CdTiN2 (R-3m, No. 166)
functional: ML-r2SCAN+rVV10
cohesive energy E_c: 4.80 eV atom⁻¹

RaThBr6 (Pmma, No. 51)
functional: ML-r2SCAN+rVV10
cohesive energy E_c: 4.32 eV atom⁻¹

Mn3Ni8Ge5 (Pm-3m, No. 221)
functional: ML-r²SCAN
cohesive energy E_c: 4.38 eV atom⁻¹

C11H13PO4 (C2, No. 5)
functional: ML-r2SCAN+rVV10
cohesive energy E_c: 4.87 eV atom⁻¹

Nb3O2 (R-3c, No. 167)
functional: ML-r2SCAN+rVV10
cohesive energy E_c: 6.98 eV atom⁻¹

Ca2Ni3Zn2 (C2/m)
functional: ML-r²SCAN
cohesive energy E_c: 3.18 eV atom⁻¹

Rb2ZnOF2 (Immm, No. 71)
functional: ML-r2SCAN+rVV10
cohesive energy E_c: 3.64 eV atom⁻¹

Co25Ge6B3 (Fmm2, No. 42)
functional: ML-r²SCAN
cohesive energy E_c: 4.76 eV atom⁻¹

PdGeV2 (P-3m1, No. 164)
functional: ML-r2SCAN+rVV10
cohesive energy E_c: 4.95 eV atom⁻¹

Ag2PdSb5 (C2/m, No. 12)
functional: ML-r²SCAN
cohesive energy E_c: 2.89 eV atom⁻¹

Sc2Zr4Al3C3 (C2/c, No. 15)
functional: ML-r²SCAN
cohesive energy E_c: 6.14 eV atom⁻¹

La3Zn2Al3 (Cmcm, No. 63)
functional: ML-r²SCAN
cohesive energy E_c: 3.65 eV atom⁻¹

ZnFeAlO4 (P3m1, No. 156)
functional: ML-r²SCAN
cohesive energy E_c: 5.24 eV atom⁻¹

K4CuAgBi2 (C2/m, No. 12)
functional: ML-r2SCAN+rVV10
cohesive energy E_c: 2.34 eV atom⁻¹

Ca5La5Zn2Ni12 (Cmmm, No. 65)
functional: ML-r²SCAN
cohesive energy E_c: 3.92 eV atom⁻¹

K2HfCr3O12 (R-3m)
functional: ML-r²SCAN
cohesive energy E_c: 5.18 eV atom⁻¹